Machine-learning estimates, not calculations

* WSe2 in P63/mmc, Te on interstitial sites with charge +2, bulk 2H: surrogate HSE06 rate-limiting migration barrier 1.33 eV
* LaAlO3 in R-3c, interstitially diffusing Ga in charge state +1, rhombohedral: ML-estimated r2SCAN rate-limiting migration barrier 1.16 eV
* C in Fd-3m, vacancy-mediated scandium diffusion, diamond-cubic, on C's site, paired with a vacancy of C, charge -1: ML-r2SCAN diffusion barrier 8.71 eV
* ZnTe, Sn in interstitial configuration with charge 0, zinc-blende: ML-predicted HSE06 migration enthalpy 0.72 eV
* hexagonal La2O3, Br_i in the +3 charge state: surrogate r2SCAN energy barrier for diffusion (excluding formation) 1.77 eV
* zinc-blende InP, W_In with a neighbouring V_In [0]: surrogate r2SCAN kinetic barrier to long-range diffusion 2.21 eV
* polar orthorhombic HfO2, N interstitial, q = +3: ML-r2SCAN hopping barrier for long-range diffusion 0.9 eV
* ZrO2 in P42/nmc, Ga on interstitial sites with charge +3, tetragonal: ML-r2SCAN diffusion barrier 1.99 eV
* anatase TiO2, interstitial F, q = +1: surrogate HSE06 migration barrier 2.05 eV
* Sc2O3, interstitial Ag atom [+2], bixbyite: ML-estimated r2SCAN migration barrier 1.51 eV
* SiC in P63mc, P atom at an interstitial site in the +1 charge state, 4H: surrogate r2SCAN kinetic barrier to long-range diffusion 1.59 eV
* CaF2 in Fm-3m, mobile interstitial Sn carrying total charge 0, fluorite-type: estimated r2SCAN migration energy 0.81 eV
* ZnS in F-43m, interstitially diffusing Ti with charge +2, zinc-blende: ML-estimated r2SCAN migration barrier 1.24 eV
* zinc-blende CdTe, diffusing Ti interstitials, q = +4: ML-predicted r2SCAN migration barrier 1.33 eV
* θ-Al2O3, Cu interstitial with charge +2: estimated r2SCAN activation energy for migration 0.29 eV
* NiSi in Pnma, Ag_Si + V_Si complex, orthorhombic: ML-r2SCAN hopping barrier for long-range diffusion 1.86 eV
* Si, interstitial Cl, q = -1, diamond-cubic: ML-r2SCAN long-range migration barrier 1.14 eV
* β-Si3N4, interstitial Zr atom [+4]: ML-estimated r2SCAN migration barrier 0.62 eV
* bixbyite Y2O3, P interstitial with charge +1: surrogate r2SCAN kinetic barrier to long-range diffusion 1.32 eV
* ZnSe in F-43m, As_Se–V_Se complex in the +1 charge state, zinc-blende: surrogate r2SCAN energy barrier for diffusion (excluding formation) 1.71 eV
* hafnon, HfSiO4, C on interstitial sites in charge state 0: ML-predicted r2SCAN kinetic barrier to long-range diffusion 1.85 eV
* YOF in R-3m, Hf interstitial with charge +1, rhombohedral: ML-estimated r2SCAN migration barrier 1.9 eV
* W in Im-3m, Re(W) diffusing via V(W), bcc: ML-r2SCAN migration barrier 2.04 eV
* Ti in P63/mmc, manganese migration by the vacancy mechanism, hcp, on Ti's site, paired with a vacancy of Ti: estimated r2SCAN hopping barrier for long-range diffusion 0.64 eV